Machine-learning estimates, not calculations

## rhombohedral YOF in R-3m, no. 166, tin hopping between interstitial positions, rhombohedral, 4+ charge state
surrogate HSE results
migration barrier: 2.64 eV

## cubic Si in Fd-3m, no. 227, diffusion of the Mn(Si)-V(Si) complex, diamond-cubic, 2- charge state
ML-r²SCAN results
migration barrier: 1.48 eV

## SiC in F-43m, Mn migration by the vacancy mechanism, 3C, on Si's site, paired with a vacancy of Si, charge +2
ML-estimated r²SCAN results
migration barrier: 5.11 eV

## monoclinic Al2O3 in C2/m, no. 12, diffusion of the Se(O)-V(O) complex, θ-phase, 2+ charge state
ML-predicted r²SCAN results
migration barrier: 2.57 eV

## tetragonal SnO2 in P42/mnm, no. 136, chromium hopping between interstitial positions, rutile, 6+ charge state
estimated HSE results
migration barrier: 1.09 eV

## cubic CdTe in F-43m, no. 216, diffusion of the Y(Cd)-V(Cd) complex, zinc-blende, 1- charge state
estimated HSE results
migration barrier: 1.6 eV

## rhombohedral LiTaO3 in R3c, no. 161, platinum hopping between interstitial positions, rhombohedral, neutral charge state
ML-estimated r²SCAN results
migration barrier: 1.3 eV

## hexagonal BN in P63/mmc, no. 194, ruthenium hopping between interstitial positions, hexagonal, 1+ charge state
surrogate r²SCAN results
migration barrier: 0.51 eV

## ZnTe in F-43m, Hf migration by the interstitial mechanism, zinc-blende, charge +1
ML-estimated r²SCAN results
migration barrier: 1.22 eV

## ZrO2 in P42/nmc, Ag migration by the interstitial mechanism, tetragonal, charge +2
ML-HSE results
migration barrier: 1.85 eV

## cubic In2O3 in Ia-3, no. 206, nickel hopping between interstitial positions, bixbyite, 4+ charge state
ML-r²SCAN results
migration barrier: 1.68 eV

## hexagonal AlN in P63mc, no. 186, diffusion of the Li(Al)-V(Al) complex, wurtzite, 5- charge state
ML-estimated r²SCAN results
migration barrier: 2.17 eV

## cubic Au in Fm-3m, no. 225, diffusion of the Sn(Au)-V(Au) complex, fcc
ML-r²SCAN results
migration barrier: 0.85 eV

## cubic BAs in F-43m, no. 216, diffusion of the La(B)-V(B) complex, zinc-blende, 1+ charge state
ML-predicted r²SCAN results
migration barrier: 4.33 eV

## monoclinic ordered Hf0.5Zr0.5O2 in Pc, no. 7, copper hopping between interstitial positions, ordered ferroelectric, 1+ charge state
ML-predicted r²SCAN results
migration barrier: 1.19 eV

## orthorhombic HfO2 in Pca21, no. 29, diffusion of the Fe(Hf)-V(Hf) complex, polar orthorhombic, neutral charge state
ML-predicted r²SCAN results
migration barrier: 2.74 eV